Estimated by a model fitted to DFT

[surrogate r2SCAN+rVV10] orthorhombic PtSi (011) on NaCl-type PaAs (100): work of separation = 2.03 J m-2
[surrogate r2SCAN+rVV10] orthorhombic NiSi (111) on emplectite BiCuS2 (001) (remark: this method failed a lab check: work of separation): work of separation = 1.69 J m-2
[surrogate r2SCAN+rVV10] Hf (0001) on an In2O3 (110) (bixbyite structure) substrate (remark: this method failed a lab check: a work of adhesion's change between two substrates): work of separation = 4.05 J m-2
[surrogate r2SCAN+rVV10] P-6m2 ZrTe(11-20) on R-3m MgAl2Se4(0001) (remark: this method failed a lab check: work of separation): work of separation = 0.34 J m-2